Machine-learning estimates, not calculations

When an orthorhombic NbB(010)/trigonal SiO2(10-10) stack is calculated with ML-r2SCAN+rVV10 (remark: this method failed a lab check: work of separation), the ideal work of separation is 3.6 J/m^2.

When a monoclinic MoO2(010)/rock-salt PaAs(100) stack is calculated with ML-r2SCAN+rVV10, the ideal work of separation is 2.3 J/m^2.

We ran ML-r2SCAN+rVV10 on a monoclinic Pt6Si5(001)/hexagonal Be(10-10) stack and found that its ideal work of separation is 3.5 J/m^2.

We ran ML-r2SCAN+rVV10 on a tetragonal AgAlSe2(110)/trigonal SrGeTeO6(11-20) stack and found that its ideal work of separation is 1.3 J/m^2.

We ran ML-r2SCAN+rVV10 on a hcp Lu(0001)/hexagonal AlB2(10-12) stack and found that its ideal work of separation is 4 J/m^2.

When a cubic PbS(111)/cubic NaBr(100) stack is calculated with ML-r2SCAN+rVV10, the ideal work of separation is 0.2 J/m^2.

When I-4 ZnAl2Se4(001) on P-4m2 Si3Ge(110) [diamond structure (100)] is calculated with ML-r2SCAN+rVV10, the ideal work of separation is 1.8 J/m^2.

We ran ML-r2SCAN+rVV10 on a C15 YPt2(110)/tetragonal Cu2ZnGeS4(001) stack (remark: this method failed a lab check: work of separation) and found that its ideal work of separation is 1.9 J/m^2.

We ran ML-r2SCAN+rVV10 on a B2 TbMg(100)/hexagonal SrPd5(0001) stack and found that its ideal work of separation is 4 J/m^2.

We ran ML-r2SCAN+rVV10 on a β-WP2(010)/TiSi2(001) [Fddd] stack and found that its ideal work of separation is 2 J/m^2.

When a monoclinic CuAl(001)/L12 ScRh3(100) stack is calculated with ML-r2SCAN+rVV10, the ideal work of separation is 5.5 J/m^2.

When a hexagonal Re(0001)/hexagonal YB2(11-20) stack is calculated with ML-r2SCAN+rVV10, the ideal work of separation is 3.8 J/m^2.

We ran ML-r2SCAN+rVV10 on a Heusler Co2FeGa(111)/fluorite ThO2(111) stack (remark: this method failed a lab check: work of separation) and found that its ideal work of separation is 2.1 J/m^2.

We ran ML-r2SCAN+rVV10 on Pm-3m HoHg(100) on F-43m BN(110) (remark: this method failed a lab check: work of separation) and found that its ideal work of separation is 2.2 J/m^2.

We ran ML-r2SCAN+rVV10 on an A15 Nb3Au(100)/cubic V3Si(100) stack and found that its ideal work of separation is 4.3 J/m^2.

When an orthorhombic TiGe2(111)/trigonal Ni2In3(0001) stack is calculated with ML-r2SCAN+rVV10, the ideal work of separation is 2 J/m^2.